Values estimated by a neural network for materials that may not exist:

Task: estimate the ML-RPBE result for GaSnTe₂ (10-14) [R-3m].
Answer: DFT-RPBE adsorption energy E_ads of O 0.98 eV

Task: estimate the ML-r²SCAN and HSE06 result for CaLuCuO₃Cl [P4/nmm].
Answer: high-frequency dielectric constant 4.05